Estimated by a model fitted to DFT

compound & symmetry & case & functional & result \\
\hline
hafnon, HfSiO4 & - & complex of a single Sc atom replacing Si and one Zn atom in place of a host Hf atom at nearest-neighbour separation & estimated HSE06 & binding energy of the -1 complex 1.1 eV \\
bixbyite In2O3 & - & Ge on In's site next to La on In's site & ML-estimated HSE06 & binding energy of the neutral pair 0.2 eV \\
molybdenite (MoS2) & P63/mmc & Br on S's site next to interstitial Cr & estimated HSE06 & association energy for Br_S(+1) + Cr_i(+1) → Br_S–Cr_i(+2) -0.43 eV \\
germanium & - & nearest-neighbour configuration of an extra Co atom between lattice sites and the Zn-on-Ge substitution & estimated HSE06 & energy lowering upon pairing, Zn_Ge(-2) + Co_i(+1) → Zn_Ge–Co_i(-1) 0.77 eV \\